# Predictions of a model fitted to DFT for possibly hypothetical materials

[ML-r2SCAN] KGd2H2S2 (R-3m, rhombohedral), neutral vacancy on the sulfur sublattice, S-rich growth conditions: formation energy = 5.0 eV
[ML-r2SCAN] intermetallic Mg3Nb2Cd3Pt (Pm, monoclinic), neutral vacancy on the platinum sublattice, Pt-rich growth conditions: formation energy = 3.3 eV
[ML-r2SCAN] intermetallic Nb6IrPt (Pm-3, cubic), neutral vacancy on the iridium sublattice, Ir-rich growth conditions: formation energy = 5.1 eV
[ML-r2SCAN] Fe2VSi (I4/mmm), neutral Fe vacancy, Fe-rich: formation energy = 1.2 eV
[ML-r2SCAN] magnesium zirconium tin oxide Mg2ZrSnO6 (R3, rhombohedral), neutral vacancy on the oxygen sublattice, O-rich growth conditions: formation energy = 5.0 eV
[ML-r2SCAN] Co5Al2GeB2 (P4/mbm, tetragonal), neutral vacancy on the cobalt sublattice, Co-rich growth conditions: formation energy = 1.0 eV
[ML-r2SCAN] ScTi2SiPd2 (P2/m, monoclinic), neutral vacancy on the titanium sublattice, Ti-rich growth conditions: formation energy = 2.0 eV
[ML-r2SCAN+rVV10] cesium rubidium sodium arsenide Cs4RbNaAs2 (P-6m2, hexagonal), neutral vacancy on the rubidium sublattice, Rb-rich growth conditions: formation energy = 1.0 eV
[ML-r2SCAN] V3NiC (R-3m), neutral C vacancy, C-rich: formation energy = 2.3 eV
[ML-r2SCAN] Sr6CaTi(BO3)6 (R-3), neutral Ti vacancy, Ti-rich: formation energy = 15.1 eV
[ML-r2SCAN] Ba3Sr2Si2N6 (P-6m2), neutral Sr vacancy, Sr-rich: formation energy = 4.2 eV
[ML-r2SCAN+U] La3Mn2As3O14 (R-3m, rhombohedral), neutral vacancy on the arsenic sublattice, As-rich growth conditions: formation energy = 5.5 eV
[ML-r2SCAN] Mn5Ge4O18 (C2/m, monoclinic), neutral vacancy on the germanium sublattice, Ge-rich growth conditions: formation energy = 9.5 eV
[ML-r2SCAN] europium gallium nitride Eu4Ga2N (I4_1/amd, tetragonal), neutral vacancy on the nitrogen sublattice, N-rich growth conditions: formation energy = 2.6 eV
[ML-r2SCAN] lanthanum copper germanide LaCu2Ge2 (I4/mmm, tetragonal), neutral vacancy on the germanium sublattice, Ge-rich growth conditions: formation energy = 2.2 eV
[ML-r2SCAN] Ra3Si4P6 (P2_1/m, monoclinic), neutral vacancy on the phosphorus sublattice, P-rich growth conditions: formation energy = 2.3 eV